Task: estimate the ML-r2SCAN result for RhIr2 [P-3m1, #164].
Answer: predicted energy band gap 0.00 eV

Task: estimate the ML-r2SCAN result for ZrHf2AlC [P4/mmm, #123].
Answer: predicted energy band gap 0.00 eV

Q: What does ML-r2SCAN+rVV10 give for W4O11 [R-3m, #166]?
A: The predicted energy band gap is 0.00 eV.

Q: What does ML-r2SCAN give for K4Ca3Mg3H16 [P63]?
A: The predicted energy band gap is 3.66 eV.

Task: estimate the ML-r2SCAN+rVV10 result for CsAsS2 [R-3, #148].
Answer: predicted energy band gap 2.22 eV

Task: estimate the ML-r2SCAN result for Ba5Zn21Ga2Pt6 [R-3m].
Answer: predicted energy band gap 0.00 eV

Task: estimate the ML-r2SCAN+rVV10 result for Ta5NbTe12 [Fm-3m].
Answer: predicted energy band gap 0.00 eV

Q: What does ML-PBEsol give for CaAl2Si2 [I4/mmm, #139]?
A: The predicted energy band gap is 0.00 eV.